Within ML-DFT-HSE06, Fe_{K} in potassium orthosilicate (Cmcm, #63) (remark: further charges may be stable) is found to have a (1+/0) CTL above the VBM of 3.57 eV. O vacancy in Na2HfTe3O12 (R-3m) was studied in ML-r²SCAN with HSE06 band edges (remark: further charges may be stable), where its (1+/0) CTL above the VBM equals 2.19 eV.